triclinic Cs$_8$Fe$_8$SnGe$_{15}$O$_{48}$ [P1] was studied in ML-r2SCAN+U, where its K$_0$ equals 36.2 GPa.
tetragonal Ti$_8$PdW$_7$N$_{11}$ [P4/mmm] was studied in ML-DFT-r2SCAN, where its modulus of rigidity (G) equals 169 GPa.
Within an ML model of a learned potential, amorphous Si61La39 oxide is found to have a dens. of 4.00 g/cm3.
Within ML-DFT-PBEsol, WMg2Ti [Fm-3m] is found to have a predicted electronic band gap of 0.00 eV.
Within ML-r2SCAN+rVV10 with HSE06 band edges, a film of orthorhombic strontium zinc oxide (001) on cubic dysprosium oxide (110) (remark: 4f levels left out) is found to have a valence-band edge of the film above that of the substrate of 0.42 eV.
Within ML-BEEF-vdW, on RPBE's structures, the (100) surface of CuSb2InW4O16 [C2] is found to have an E$_{ads}$(H) from BEEF-vdW of 0.23 eV.
Sc2N [I41/amd] was studied in ML-DFT-HSE06, where its predicted electronic band gap equals 0.00 eV.
A neutral Si vacancy defect in tetragonal CaMnSiS$_4$ [I-4] (silicon chemical potential at its upper limit) was studied in ML-r2SCAN+rVV10, where its energy of formation equals 4.15 eV.
triclinic ordered GeSe$_{0.25}$S$_{0.75}$ [P-1] was studied in ML-r2SCAN and r2SCAN+rVV10, where its low-frequency dielectric constant equals 18.1.
monoclinic TlRh$_3$S$_5$ [C2/m] was studied in ML-r2SCAN and HSE06, where its low-frequency dielectric constant equals 27.1.
amorphous Ga50As26S24 was studied in ML-DFT-r2SCAN (remark: a learned potential made the glass), where its dielectric constant κ (static) equals 15.6.
Within an ML model of a dielectric-dependent hybrid+SOC, the strontium titanate/Ba$_{0.5}$Ca$_{0.5}$Zr$_{0.25}$Hf$_{0.75}$O$_3$ heterojunction, coherently strained to (001)-oriented KTa$_{0.25}$Nb$_{0.75}$O$_3$ (remark: this method failed a lab check) is found to have a valence-band edge of the first layer above that of the second layer of 0.75 eV.